# A fitted model's guesses for materials that may not exist

Crystal & Symmetry & Functional & Result \\
\hline
Au2 Co1 O10 Sn1 Sr4 & R3m & ML-r²SCAN+U & splitting between the top valence band and the next same-spin band 0.024 eV \\
SnAlPO5 & P3121 & ML-r²SCAN shifted to the HSE06 gap & long-wavelength refractive index 1.76 \\
Cu3Al2O6 & C2/m & ML-r²SCAN+U & estimated minimum direct energy gap 1.63 eV \\
Al5 As3 S3 & Pmm2 & ML-r2SCAN meta-GGA & vibrational Helmholtz energy A$_{vib}$ at 50 K 48.0 meV per atom \\